# Predictions of a model fitted to DFT for known or invented materials (not simulated directly)

ML-r2SCAN gives the (110) surface of Ge6Pd3O6(BO3)2 (Cmmm) a γ_surf of 0.29 J m⁻². ML-r2SCAN+rVV10 gives BrLuTe (No. 59) (remark: without LO-TO splitting) a highest Γ-point phonon frequency of 178 cm⁻¹. ML-r2SCAN with HSE06 band edges predicts that a missing Y atom (v_Y) in AsO4Y (No. 63) (remark: further charges may be stable) has a (-/0) level relative to the valence band maximum of 1.68 eV. ML-r2SCAN+rVV10 with HSE06 band edges predicts that an InSb(100)/Sr2Si(100) stack, fit 2 has a valence-band edge of InSb above that of Sr2Si of 0.14 eV. ML-r2SCAN+D4 predicts that BrI (Cmcm) has a modulus of rigidity (G) of 6.3 GPa. an ML model of the study of a defect (r2SCAN, against HSE06's band edges, with one trapped carrier's self-interaction removed) gives a C atom occupying an As lattice site (C_As) in ordered In0.25Al0.75As (No. 215) (remark: further charges may be stable) a defect formation energy E_f (EF at midgap, most favorable chemical potentials) of 1.33 eV. ML-r2SCAN predicts that a neutral missing O atom (v_O) in HgNi2O3 (No. 151) (O-rich) has a formation energy E_f of 2.14 eV. ML-r2SCAN gives amorphous 48.9HfO2·26.7TiO2·11.1La2O3·13.3BaO (remark: a learned potential made the glass) a static k value of 19.9. ML-r2SCAN gives largely disordered Ru3Ba on amorphous ZrO2 (remark: a learned potential made the glass) an unrelaxed W_sep of 2.97 J m⁻². ML-HSE06+SOC gives the In0.5625Ga0.4375As/In0.5625Al0.4375P heterojunction, coherently strained to (001)-oriented In0.625Ga0.375As (remark: this method failed a lab check) a valence-band edge of In0.5625Ga0.4375As above that of In0.5625Al0.4375P of 0.49 eV. ML-r2SCAN gives C3Ga3Mg4Nb6Ni (No. 65) an intrinsic resistivity at 300 K of 47 μΩ cm. ML-HSE06 predicts that O32Ra8Sr7Tc (No. 1) has an estimated bandgap of 1.99 eV.